Task: estimate the ML-r2SCAN+U result for monoclinic MgMoO3 [P21/m].
Answer: volume scaling exponent of the magnetic moment 0.25

Q: What does ML-r2SCAN+rVV10 give for triclinic Y3H7FeN2Te2S [P-1]?
A: The volume scaling exponent of the magnetic moment is 0.12.

Q: What does ML-r2SCAN+rVV10 give for monoclinic Mn2H8Cl2CuN4 [C2/c]?
A: The volume scaling exponent of the magnetic moment is 0.10.

Task: estimate the ML-r2SCAN+U result for triclinic Sr10Ti5Cu5S12O18 [P-1].
Answer: volume scaling exponent of the magnetic moment 0.33

Task: estimate the ML-DFT (r2SCAN) result for rhombohedral Ni2Co2Al [R-3m].
Answer: volume scaling exponent of the magnetic moment 0.82

Task: estimate the ML-DFT (r2SCAN) result for monoclinic V4W [P21/m].
Answer: volume scaling exponent of the magnetic moment 11.07

Q: What does ML-DFT (r2SCAN) give for cubic Pr3Ga2Mo10Ru6 [Fd-3m] (remark: 4f moments left out)?
A: The volume scaling exponent of the magnetic moment is 6.17.

Q: What does ML-r2SCAN+U give for CaCs2VO6 [P1]?
A: The volume scaling exponent of the magnetic moment is 0.07.

Task: estimate the ML-DFT (r2SCAN) result for CaMnCoAs2 [I-4m2].
Answer: volume scaling exponent of the magnetic moment 0.68

Q: What does ML-DFT (r2SCAN) give for ZrCo2Rh [P4/mmm]?
A: The volume scaling exponent of the magnetic moment is 1.11.

Task: estimate the ML-DFT (r2SCAN) result for cubic ZrCoCrIn [F-43m].
Answer: volume scaling exponent of the magnetic moment 0.90

Q: What does ML-DFT (r2SCAN) give for tetragonal TiV4Cr [P4/mmm]?
A: The volume scaling exponent of the magnetic moment is 5.80.